Estimates, from a fitted model

# ML-estimated forbidden gap [eV]; ML-estimated melting temperature T_m [K]
RbCd4Ga5Te12 = 1.6 1000
Li2Se13Y8 = 2.0 1700
Al0.19In0.81P = 1.9 1300
Nb2PdS6 = 0.8 1400
Sr5Si2N6 = 2.6 1700
Ce0.1Tb0.9ZnB5O10 = 5.9 1400
RbAlGe2S6 = 3.3 1000
VHO2 = 1.5 1500
SrEu2MgS5 = 1.9 1600
LiNaTe2Hg = 1.1 860
Na0.8Cs0.2AsSe2 = 1.9 710
Al4Se3 [Pnnm] = 1.6 1200
BiCu2RbS4 = 1.3 890
CsInSi2S6 = 3.2 1100
Dy1.84Ho0.16Mo2O7 = 0.42 2000
Ga0.94Co0.06N = 2.9 2100
In0.47Ga1.53O3 = 4.2 2000
MnFe2S3F2 = 1.5 1200
Ag2HgGeS4 = 1.8 1100
PtBr2O6 = 2.4 580
In2Bi3Se6.9Te0.1I = 1.2 1000
Hg3PSe4Cl = 2.3 750
ZrSiSe4 [I4_1/amd] = 2.0 1400
Cu2FeGeTe4 = 0.8 900